Estimated by a model fitted to DFT

| compound | space group | system | functional | remark | result |
|---|---|---|---|---|---|
| zinc blende ZnS | F-43m, no. 216 | complex of a Mg atom occupying a Zn lattice site and a B atom occupying a Zn lattice site | ML-estimated HSE06 | - | binding energy (positive if they attract) (Fermi level at the conduction band's bottom) 0.15 eV |
| yttrium sesquioxide (Y2O3) | Ia-3, no. 206 | vacancy-assisted diffusion of substitutional P on Y sites, bixbyite, singly negative | surrogate r2SCAN | - | migration barrier 3.12 eV |
| diamond (carbon) | - | complex of substitutional Ga and substitutional Cl | ML-predicted HSE06 | shallow levels aren't counted | transition level above valence band (+2/+1) 2.01 eV |
| cubic boron monoarsenide | - | complex of a Li atom occupying a B lattice site and a Ga atom occupying a B lattice site | ML-estimated HSE06 | - | binding energy (positive if they attract) (Fermi level at mid-gap) -0.03 eV |
| CuAu-type As2GaIn | - | complex of a Sn atom occupying an In lattice site and a F atom occupying an As lattice site, compositionally ordered alloy | ML-HSE06 | shallow levels aren't counted | transition level above valence band (+1/-1) 0.62 eV |
| monoclinic hafnium(IV) oxide | P2_1/c, no. 14 | complex of a Cu interstitial and a Cu atom occupying a Hf lattice site | ML-HSE06 | - | binding energy (positive if they attract) (Cu_Hf(-3) + Cu_i(-1) → Cu_Hf–Cu_i(-4)) 0.32 eV |
| 3C-carborundum | F-43m, no. 216 | complex of a Te atom occupying a Si lattice site and C on the Si site | ML-predicted HSE06 | - | binding energy (positive if they attract) (C_Si(0) + Te_Si(+2) + 2 e⁻ → C_Si–Te_Si(0)) 0.39 eV |
| ZrSiO4 | I41/amd | Mn on Zr's site next to Sn on Si's site | ML-predicted HSE06 | shallow levels aren't counted | transition level above valence band (+1/0) 1.04 eV |
| wurtzite GaN | P63mc | F on N's site next to interstitial Cu | surrogate HSE06 | - | binding energy (positive if they attract) (F_N(0) + Cu_i(-1) → F_N–Cu_i(-1)) 1.23 eV |
| gallium monoarsenide (GaAs) | - | complex of a Li interstitial and As on the Ga site | estimated HSE06 | - | binding energy (positive if they attract) (between neutral defects) 0.32 eV |
| aluminium nitride (AlN) | - | complex of a Sn atom occupying an Al lattice site and a Ca atom occupying an Al lattice site | ML-HSE06 | shallow levels aren't counted | transition level above valence band (0/-2) 4.9 eV |
| ZnSe | F-43m | Cr migration by the interstitial mechanism, zinc-blende, charge +2 | surrogate r2SCAN | - | migration barrier 0.67 eV |
| indium gallium zinc oxide (InGaZnO4) | P2/m, no. 10 | complex of a Sc atom occupying a Ga lattice site and a Sc atom occupying a Ga lattice site, compositionally ordered alloy | ML-estimated HSE06 | - | binding energy (positive if they attract) (Sc_Ga(0) + Sc_Ga(0) → Sc_Ga–Sc_Ga(0)) 0.05 eV |
| sinoite (disilicon dinitride oxide) | - | complex of a P atom occupying an O lattice site and a Be atom occupying a Si lattice site | ML-estimated HSE06 | shallow levels aren't counted | transition level above valence band (+3/+2) 0.99 eV |
| gallium(III) antimonide (GaSb) | - | P_{i} migration, singly positive | estimated r2SCAN | - | migration barrier 0.65 eV |
| hafnium zirconate (HfZrO4) | Pc, no. 7 | complex of a Sr atom occupying a Hf lattice site and a Fe atom occupying a Hf lattice site, compositionally ordered alloy | ML-HSE06 | - | binding energy (positive if they attract) (Fe_Hf(0) + Sr_Hf(0) → Fe_Hf–Sr_Hf(0)) 0.81 eV |